Estimates from a network trained on simulations for possibly hypothetical materials (not first-principles results):

non-crystalline C:H (57 at.% C and 43 at.% H, density 2.380 g/cm³) was studied in ML-r²SCAN+rVV10 (remark: a learned potential made the glass), where its Young's modulus (Y) equals 342 GPa.

non-crystalline Sn–Zr–O–N (34.4 at.% Sn, 2.6 at.% Zr, 40.9 at.% O and 22 at.% N) was studied in ML-r²SCAN+rVV10 (remark: a learned potential made the glass), where its Young's modulus (Y) equals 114 GPa.

non-crystalline BC:H (17 at.% B, 53 at.% C and 30 at.% H, density 2.536 g/cm³) was studied in ML-r²SCAN+rVV10 (remark: a learned potential made the glass), where its Young's modulus (Y) equals 402 GPa.

non-crystalline LaC3 (density 2.605 g/cm³) was studied in ML-r²SCAN+rVV10 (remark: a learned potential made the glass), where its Young's modulus (Y) equals 166 GPa.

amorphous W74Sn19Mg7 oxide was studied in ML-r²SCAN+rVV10 (remark: a learned potential made the glass), where its Young's modulus (Y) equals 45.6 GPa.

Within ML-r²SCAN+rVV10, amorphous Al48Zn36W16 oxide (remark: a learned potential made the glass) is found to have a Young's modulus (Y) of 95 GPa.

Within ML-r²SCAN+rVV10, amorphous Si71B29 oxynitride with 38% N (remark: a learned potential made the glass) is found to have a Young's modulus (Y) of 106 GPa.

non-crystalline ZrNH (atomic ratio Zr:N:H = 63:25:12, density 2.172 g/cm³) was studied in ML-r²SCAN+rVV10 (remark: a learned potential made the glass), where its Young's modulus (Y) equals 130 GPa.